{"formula": "K2Sr14Y6Si3Te18", "sg": "P1, triclinic", "case": "V_Te^{0}, Te-rich", "xc": "ML-r2SCAN+rVV10", "defect formation enthalpy ΔHf [eV]": 4.37}
{"formula": "CoAl(110)/GaPO4(01−12)", "xc": "ML-r2SCAN+rVV10 with HSE06 band edges", "barrier height ΦBn [eV]": 2.44}
{"formula": "HGaO2", "sg": "R-3m", "case": "H migration by the interstitial mechanism, charge: 1, path: the easiest", "xc": "ML-HSE06 on a learned potential's paths", "diffusion barrier [eV]": 0.39}
{"formula": "RbTl2F3", "sg": "Immm", "xc": "ML-r2SCAN meta-GGA", "electron effective mass m* [m_e]": 0.55}
{"formula": "Zn8CoRhGa2", "sg": "R-3m, rhombohedral", "xc": "ML-r2SCAN meta-GGA", "estimated Eg [eV]": 0.00}
{"formula": "Pt3Sn(111)/B-terminated NbB2(0001)", "xc": "ML-r2SCAN+rVV10", "remark": "this method failed a lab check", "work of interfacial separation per unit area [J/m^2]": 2.97}
{"formula": "Li2Nb6Bi3SeO24", "sg": "P3m1, trigonal", "case": "(01-12)-oriented surface, from the bulk band edges", "xc": "ML-r2SCAN meta-GGA", "ionisation energy [eV]": 7.03}
{"formula": "amorphous Hf41La33Lu26 oxide", "xc": "ML-r2SCAN with HSE06's shift", "remark": "a learned potential made the glass; this method failed a lab check", "estimated E_Tauc [eV]": 5.39}
{"formula": "In2Hf3S6", "sg": "C2/m, monoclinic", "xc": "ML-r2SCAN meta-GGA", "estimated Eg [eV]": 0.00}
{"formula": "film of PtSb(10-11) (P6_3/mmc) on MoS2(0001) (R3m)", "xc": "ML-r2SCAN+rVV10 with HSE06 band edges", "remark": "this method failed a lab check", "barrier height ΦBn [eV]": 0.57}
{"formula": "PdGa/Si(111), with segregated Ca", "xc": "ML-r2SCAN meta-GGA", "interfacial energy γ [J/m^2]": 0.29}
{"formula": "C(110) (Fd-3m) on top of AlP(110) (F-43m)", "xc": "ML-r2SCAN+rVV10 with HSE06 band edges", "valence band offset (C relative to AlP) [eV]": 0.70}